Estimated by a model fitted to DFT

At the ML-estimated hybrid DFT (HSE06) level, Ca on In's site next to a vacancy of O in bixbyite In2O3 (Ia-3) shows an Eb for neutral defects (positive = bound) of 2.93 eV.